Machine-learning estimates, not calculations

crystal  functional  remark  result
beryllium(0001) [P63/mmc] on CaGa2As2(10-14) [R-3m]  ML-estimated r2SCAN+rVV10  this method failed a lab check: work of separation  work of separation per unit area 1.13 J/m^2
Fm-3m Au(110) on Im-3m W(100)  ML-estimated r2SCAN+rVV10  -  work of separation per unit area 3.98 J/m^2
I4/mmm Pt2Si(101) on R-3m Sr2NI(0001)  ML-estimated r2SCAN+rVV10  this method failed a lab check: work of separation  work of separation per unit area 0.45 J/m^2
TbZn(100) [Pm-3m] on molybdenum ditelluride (0001) [P63/mmc]  ML-estimated r2SCAN+rVV10  this method failed a lab check: work of separation  work of separation per unit area 1.66 J/m^2
lithium(100) [Im-3m] on hafnium(10-10) [P63/mmc]  ML-estimated r2SCAN+rVV10  -  work of separation per unit area 1.83 J/m^2
calcium tungstate (101) [I41/a] on tin dioxide (110) [P42/mnm]  ML-estimated r2SCAN+rVV10  -  work of separation per unit area 0.62 J/m^2
Y2BiO2(101) [I4/mmm] on thorium mononitride (100) [Fm-3m]  ML-estimated r2SCAN+rVV10  -  work of separation per unit area 1.73 J/m^2
P-62m TaN(10-10) on P63/mmc Re(10-11)  ML-estimated r2SCAN+rVV10  -  work of separation per unit area 4.69 J/m^2
P-6m2 LiPd(10-11) on I-42d AgAlS2(103)  ML-estimated r2SCAN+rVV10  this method failed a lab check: work of separation  work of separation per unit area 1.79 J/m^2
Zr(0001) on SrMoO4(112) (scheelite structure)  ML-estimated r2SCAN+rVV10  this method failed a lab check: a work of adhesion's change between two substrates  interface separation energy 2.46 J/m^2
YPt2(100) [Fd-3m] on strontium titanate (110) [Pm-3m]  ML-estimated r2SCAN+rVV10  this method failed a lab check: work of separation  work of separation per unit area 1.69 J/m^2
P63/mmc Ru(10-10) on I41/a CaWO4(101)  ML-estimated r2SCAN+rVV10  this method failed a lab check: work of separation  work of separation per unit area 1.02 J/m^2
AgLaOS(001) [P4/nmm] on lanthanum yttrium oxide (100) [Pnma]  ML-estimated r2SCAN+rVV10  -  work of separation per unit area 1.01 J/m^2
copper zinc germanium sulfide (001) [I-42m] on Sr3SiO(010) [Pnma]  ML-estimated r2SCAN+rVV10  -  work of separation per unit area 1.41 J/m^2
scandium trialuminide (100) [Pm-3m] on BaCu2O2(001) [I41/amd]  ML-estimated r2SCAN+rVV10  this method failed a lab check: work of separation  work of separation per unit area 2.26 J/m^2
LuPd(111) [Pm-3m] on SrMg(110) [Pm-3m]  ML-estimated r2SCAN+rVV10  -  work of separation per unit area 1.87 J/m^2
interface between gold(001) and yttrium fluoride (001) (β-YF3 structure)  ML-estimated r2SCAN+rVV10  this method failed a lab check: a work of adhesion's change between two substrates  interface separation energy 0.56 J/m^2
Ti2InN(0001) [P63/mmc] on YPd3(110) [Pm-3m]  ML-estimated r2SCAN+rVV10  -  work of separation per unit area 4.34 J/m^2
LaGa2(0001) [P6/mmm] on trititanium aluminide (10-10) [P63/mmc]  ML-estimated r2SCAN+rVV10  -  work of separation per unit area 3.39 J/m^2
zirconium monotelluride (10-11) [P-6m2] on SrSn(010) [Cmcm]  ML-estimated r2SCAN+rVV10  -  work of separation per unit area 1.37 J/m^2
HoRh(100) [Pm-3m] on Ti5Se4(110) [I4/m]  ML-estimated r2SCAN+rVV10  -  work of separation per unit area 2.35 J/m^2
P63/mmc CuS(0001) on Pm-3m PrHg(111)  ML-estimated r2SCAN+rVV10  -  work of separation per unit area 3.17 J/m^2
interface between Cu3Au(111) and V-terminated trivanadium silicide (111) (A15 structure)  ML-estimated r2SCAN+rVV10  this method has passed no lab check, and failed one on pairs that react  interface separation energy 3.47 J/m^2
boron nitride (110) [F-43m] on zirconia(101) [P42/nmc]  ML-estimated r2SCAN+rVV10  -  work of separation per unit area 1.37 J/m^2